Estimates from a network trained on simulations (not calculations):

With ML-r²SCAN, we obtain for Sn$_6$Nb$_3$Ir$_8$Zr$_7$Sc$_3$Li$_4$Sb$_4$ [Pm, no. 6] a r2SCAN-calculated ε$_{inf}$ of 17.6.

Calculations on PtCaRaCS$_4$ [C2/c, no. 15] with ML-PBEsol+U yield an optical dielectric constant of 5.83.

With ML-HSE06, on the structure from r2SCAN, we obtain for Sr2Ru2O7 [Cmc21] an optical dielectric constant of 6.83.

With ML-r²SCAN, we obtain for YBO3 [R-3c] an optical dielectric constant of 3.20.